Every entry in this file is a machine-learned estimate of what the listed functional would return, not a calculated or measured result. Some random noise has been added.

Estimated stepwise interstitial binding energy for a vacancy with three B on neighbouring lattice sites in Si (Fd-3m) after capturing one W atom in an interstitial position (remark: all defects neutral) (ML-predicted HSE06): about 4.2 eV.
This section concerns W at a site normally held by Ge directly beside Ni at a site normally held by Ge in Ge (Fd-3m), whose defect binding energy (pair and separate parts all uncharged, positive means bound) in ML-predicted HSE06 is 1.06 eV.
Modelling a vacant Si site adjacent to O at an interstitial site in SiGe (remark: all defects neutral) with ML-predicted HSE06, one finds that the defect-defect binding energy is 1.31 eV.
For reference, the ML-predicted HSE06 defect-pair binding energy for a pair of adjacent defects in SiGe, ordered as zinc blende (the real alloy is random) comprising a single B atom replacing Ge and a single Cu atom replacing Ge (remark: all defects neutral) is about 0.2 eV.
Here the neutral complex binding energy for a single C interstitial as a nearest neighbour of substitutional W on the Si site in Si (Fd-3m) is given by ML-predicted HSE06 as about 2.63 eV.
Density functional theory with ML-predicted HSE06 puts the binding energy (separated minus paired, all defects neutral) for one Ni atom in an interstitial position adjacent to an extra F atom between lattice sites in germanium at about 0.72 eV.
What does ML-predicted HSE06 give for the pair stabilization energy (energy saved by combining two neutral defects into a neutral complex) of the Ta interstitial adjacent to the Ta interstitial in SiGe, ordered as zinc blende (the real alloy is random)? about 1.33 eV.
The ML-predicted HSE06 data give the binding energy (energy released when two neutral defects form a neutral pair) for the Mn-on-Ge substitution and the H interstitial on neighbouring sites in germanium as 2.1 eV.
System: germanium with Al at an interstitial site sitting right next to interstitial O; functional: ML-predicted HSE06; pair binding strength (energy by which the neutral pair lies below its separate neutral constituents): 1.4 eV.
Based on ML-predicted HSE06, the trap binding energy (last interstitial only, all species neutral, positive if trapped) for an extra C atom between lattice sites held at a complex of one vacancy and four Si on adjoining lattice sites in Ge is estimated at 5.8 eV.
For a system consisting of the Bi-on-Si substitution as a nearest neighbour of the Co-on-Si substitution in Si (Fd-3m) (remark: all defects neutral), the ML-predicted HSE06 pair binding energy is 1.67 eV.
According to ML-predicted HSE06, the pair dissociation energy (energy needed to split the neutral pair into isolated neutral defects) for Li on a host lattice site paired with an extra Li atom between lattice sites at nearest-neighbour distance in germanium equals about 1.7 eV.
Within the ML-predicted HSE06 approximation, the pair dissociation energy (energy needed to split the neutral pair into isolated neutral defects) for an extra Mo atom between lattice sites in the first coordination shell of the Na_Si substitutional defect in silicon takes the value 2.7 eV.
